ML-r²SCAN gives Sc3Rh2Ga in P4/mmm a product of resistivity and electron mean free path along the least favourable axis of 19 ×10⁻¹⁶ Ω m².

ML-r²SCAN predicts that Y₁₅HfO₂₄ (yttrium hafnium oxide) in C2, monoclinic has a product of resistivity and electron mean free path along the least favourable axis of 152 ×10⁻¹⁶ Ω m².